Note: every value here is a machine-learned estimate of the named method's result; none was calculated or measured. Some random noise has been added.

For the interfacial segregation energy for one Zr atom in an interstitial position at the buried interface of Co (hcp)-covered SiGe(110) (remark: an idealized interface), the ML-r2SCAN value is -2.7 eV.
For reference, the ML-HSE06 binding energy for Pt on the Si sublattice and one Al atom in an interstitial position in adjacent positions in the α-quartz SiO2 lattice (remark: all defects neutral) is 9.3 eV.
Our ML-HSE06 estimate of the pairing energy (isolated neutral defects minus neutral pair, positive if bound) for a complex of Zn substituting for Si and interstitial Cr at nearest-neighbour separation in silicon is 2.24 eV.
The ML-HSE06 number for the pair stabilization energy (energy saved by combining two neutral defects into a neutral complex) of an extra Cl atom between lattice sites as a nearest neighbour of the C-on-O substitution in quartz-type GeO2 is 3.94 eV.
For a system consisting of an interstitial Zr atom in the interfacial region of NbAl3/Si(001) (remark: an idealized interface), the ML-r2SCAN segregation energy (minimum dopant energy over interface sites minus its energy within the semiconductor) is about -1.95 eV.
The work of adhesion (energy per area to part the interface into relaxed surfaces, leaving the impurity where the energy is lower) that ML-r2SCAN assigns to an overlayer of Ti(0001) on AlF3(10-10) (rhombohedral trifluoride structure) with a sheet density of 6.7e14 H atoms per cm² at the buried interface (remark: not checked against measurements) is 1.26 J/m2.
Estimated relaxed work of adhesion for the Pb(001)/YF3(001) (β-YF3 structure) boundary decorated with O at 1 monolayer coverage (remark: not checked against measurements) (ML-r2SCAN): 0.9 J/m2.
The work of separation obtained with ML-r2SCAN+rVV10 for a layer of Au(001) on a substrate of B-ended aluminium diboride-type NbB2(0001) with O at a dose of 1.2e15 cm^-2 sandwiched between them (remark: this method has passed no lab check, and failed one on pairs that react) is 0.3 J/m².
The value we adopt for the ML-r2SCAN segregation energy of S occupying one Si site at the interface of SiGe(001) with an overlayer of Ta5Si3 (relaxed from COD 1528331) (remark: an idealized interface) is -3.5 eV.
With the ML-r2SCAN functional, the work of adhesion (energy per area to part the interface into relaxed surfaces, leaving the impurity where the energy is lower) for a film of Sn(100) on Ni2Si(210) (Co2Si structure) with 12.9 atoms of H per square nanometre at the interface (remark: not checked against measurements) works out to 0.50 J/m².
The entry for Be substituting for Ge next to In on the Ge sublattice in SiGe records the ML-HSE06 association energy (energy released on pairing, with all species neutral) as 0.3 eV.
The ML-r2SCAN number for the film-substrate work of separation (including relaxation, with the impurity remaining on the surface where it is more stable) of CuPd(110) deposited over F at a dose of 8.3e14 cm^-2 on La2SiO5(-101) (X1 oxyorthosilicate structure) (remark: not checked against measurements) is 1.2 J/m².
The ML-HSE06 prediction for the pair binding energy (energy of the isolated neutral defects minus that of the neutral pair) of Nb occupying one Si site directly beside the Zr-on-Ge substitution in SiGe (F-43m) is 2.6 eV.
As for the first-neighbour pair formed by one Fe atom in place of a host Si atom and a single Ta atom replacing Si in Si, the pairing energy (isolated neutral defects minus neutral pair, positive if bound) with ML-HSE06 comes out at about 2.79 eV.
Note on an added vanadium atom on top of the layer captured by a vacant W site in monolayer WSe2: neutral binding energy (referenced to the two isolated neutral defects, positive if pairing is favoured) with ML-HSE06 is about 6.05 eV.
For reference, the ML-HSE06 defect-pair binding energy for an interstitial Au atom paired with one P atom in place of a host N atom at nearest-neighbour distance in AlN (remark: all defects neutral) is about 1.05 eV.
The binding energy (cost of moving the two defects far apart, all species neutral) for a complex of vanadium occupying one Ge site and Na occupying one Si site at nearest-neighbour separation in SiGe, ordered as zinc blende (the real alloy is random), according to ML-HSE06, is 2.6 eV.
Our ML-r2SCAN estimate of the best-site segregation energy (interface minus semiconductor interior) for the Mn interstitial located at the Si(001)/Sb boundary (remark: an idealized interface) is -0.7 eV.
